Approximate values: calculated results with some random noise added.

We consider B_Ga-Ga_i in gallium(III) nitride (GaN), for which the approximate DFT-HSE06 transition level above valence band (+1/0) is about 3.01 eV.
For reference, the approximate DFT-r2SCAN transition level above valence band (0/-1) for Ta on Zr's site next to interstitial H in monoclinic ZrO2 (P21/c) is 3.76 eV.
The approximate PBE0 data give the transition level above valence band (0/-2) for the point defect O_i in beta-silicon nitride (remark: the host may rearrange around O_i(-2)) as 3.6 eV.
[approximate DFT-r2SCAN] The transition level above valence band (+2/+1) for the point defect La_Zr in ordered Hf0.5Zr0.5O2 (Pc, ordered arrangement of the alloy atoms) (remark: the host may rearrange around La_Zr(+1); the host may rearrange around La_Zr(+2)) is -0.16 eV.
The value we adopt for the approximate DFT-HSE06 transition level above valence band (0/-1) of Ca_Zr-Sc_Zr in monoclinic zirconium dioxide (remark: the host may rearrange around Ca_Zr–Sc_Zr(0); the host may rearrange around Ca_Zr–Sc_Zr(-1)) is about 0.94 eV.
If you need the transition level above valence band (+1/0) for Al_Y-V_O in C-type yttria, approximate PBE0 gives 5.39 eV.
The approximate DFT-HSE06 value of the transition level above valence band (0/-2) for Al_Hf-Sc_Hf in ferroelectric orthorhombic hafnia (remark: the host may rearrange around Al_Hf–Sc_Hf(0)) is about 1.40 eV.
Approximate DFT-r2SCAN | Ge_Si-Li_i in quartz (silicon dioxide) (P3_221) | transition level above valence band (+1/-1) | about 4.7 eV
The approximate DFT-HSE06 number for the transition level above valence band (+2/+1) of a vacancy of O next to a vacancy of Sn in rutile SnO2 (P42/mnm) (remark: v_O–v_Sn(+2) can rearrange into a lower defect; the host may rearrange around v_O–v_Sn(+2); a lower state of v_O–v_Sn(+2) may be missing; the host may rearrange around v_O–v_Sn(+1); v_O–v_Sn can rearrange into a lower defect) is about 1.22 eV.
For reference, the approximate DFT-r2SCAN transition level above valence band (-1/-2) for Ga on Si's site next to Ga on Si's site in alpha-quartz SiO2 (P3221) is 2.0 eV.
In the case of Nb_Hf-S_O in monoclinic hafnia (P2_1/c) (remark: a level of Nb_Hf–S_O may be missing), the transition level above valence band (0/-1) from approximate PBE0 is about 5.00 eV.
Evaluating the transition level above valence band (+2/+1) for Mn_Ga-Sn_Ga in gallium(III) nitride (GaN) with approximate DFT-r2SCAN gives about 1.01 eV.
The transition level above valence band (0/-1) obtained with approximate DFT-r2SCAN for Si on Hf's site next to Zr on Hf's site in HfO2 (Pca21) is 4.43 eV.
Q: What is the approximate DFT-r2SCAN transition level above valence band (0/-1) for B_Si-Se_Si in silicon (Si) (remark: at or just beyond a band edge in HSE06)? A: about 0.84 eV.
Checked the approximate DFT-r2SCAN transition level above valence band (+1/0) for Al_B-Si_B in h-boron nitride and got 2.84 eV.
System: Sc_Hf-Ti_Hf in ferroelectric orthorhombic hafnia; functional: approximate DFT-HSE06; transition level above valence band (0/-1): about 1.01 eV.
Going by approximate DFT-r2SCAN, the transition level above valence band (+3/+1) for C_O-Li_i in alpha-quartz silicon dioxide (P3_221) (remark: the host may rearrange around C_O–Li_i(+3); C_O–Li_i(+3) may not be converged; C_O–Li_i(+1) is lower with its parts further apart) should be about 0.07 eV.
For O_N-V_N in beta-silicon nitride (remark: O_N–v_N(+4) may not be converged; at or just beyond a band edge in HSE06), the approximate DFT-HSE06 transition level above valence band (+4/+2) is -0.36 eV.
